Machine-learning estimates (not calculations).

Task: estimate the ML-DFT (r2SCAN) result for cubic Sr4Sn3IrO12 in #229.
Answer: min(E_non-FM) − EFM -1 meV per magnetic atom

Q: What does ML-r2SCAN+rVV10 give for triclinic Rb3Na2Al5Zn5Sb10 in #1?
A: The SOC-corrected cohesive energy is 2.70 eV atom⁻¹.

Q: What does ML-r2SCAN+rVV10 and r2SCAN give for orthorhombic Sr2ErS4 in #23?
A: The maximum polar LO phonon wavenumber is 343 1/cm.

Q: What does ML-hybrid DFT (HSE06) give for monoclinic AlV3O9 in #11?
A: The predicted direct band gap is 3.83 eV.

Q: What does ML-r2SCAN+rVV10 with HSE06 band edges give for P6_3/mmc Ti3AlC2 (0001) on top of P-3m1 Cs2PtC2 (10-10) (remark: this method failed a lab check)?
A: The Schottky barrier height for holes is 0.21 eV.

Task: estimate the ML-DFT (r2SCAN) result for tetragonal Sc2HfZr4 in #115.
Answer: optical dielectric constant (imaginary part, 633 nm) 18.1

Task: estimate the ML-r2SCAN+rVV10 result for orthorhombic ThOs2Zr2 in #35.
Answer: cohesive energy Ec 7.31 eV atom⁻¹

Task: estimate the ML-r2SCAN shifted to the HSE06 gap result for trigonal PdTiO4 in #147.
Answer: ordinary-ray index of refraction at a wavelength of 589 nm 3.07